README: all listed values are machine-learned estimates of what the stated method would give and should not be cited as calculations or measurements. Some random noise has been added.

In the case of the In-on-Si substitution in the interfacial region of TiIr3 (relaxed from COD 1523588)/Si(001) (remark: an idealized interface), the interface segregation energy (lowest-energy interface site minus semiconductor bulk site) from ML-predicted r2SCAN is -1.4 eV.
We report the ML-predicted r2SCAN minimum segregation energy (interface minus semiconductor interior, at the most favourable site) for the Zn_i defect where V3Si meets Si(110) (remark: an idealized interface) as -2.3 eV.
The ML-predicted r2SCAN data give the segregation energy (final minus initial energy as the dopant leaves the semiconductor interior for the best interface site) for the H_i defect placed at the VGe2-on-Si(110) interface (remark: an idealized interface) as about -1.5 eV.
Next is the Sn-on-Si substitution sitting between the Al (fcc) film and the Si(110) surface (remark: an idealized interface), where ML-predicted r2SCAN puts the best-site segregation energy (interface minus semiconductor interior) at about -0.3 eV.
Density functional theory with ML-predicted r2SCAN puts the interface segregation energy (referenced to the dopant inside the semiconductor, negative if the best interface site attracts it) for the Hf interstitial at the boundary between Si(001) and a film of Mg (hcp) (remark: an idealized interface) at -1.64 eV.
Question: For Sn on the Si sublattice where Hf3Si2 (U3Si2 type) meets Si(001) (remark: an idealized interface), what is the interfacial segregation energy in ML-predicted r2SCAN? Answer: about -0.24 eV.
The ML-predicted r2SCAN result for the segregation energy (minimum dopant energy over interface sites minus its energy within the semiconductor) of an interface between V4As3 and Si(111) containing a single Zn atom replacing Si (remark: an idealized interface) is -1.4 eV.
Property: segregation energy (minimum dopant energy over interface sites minus its energy within the semiconductor); system: an interface between MoNi3 and Si(110) containing a single Mg atom replacing Si (remark: an idealized interface); ML-predicted r2SCAN value: -3.1 eV.
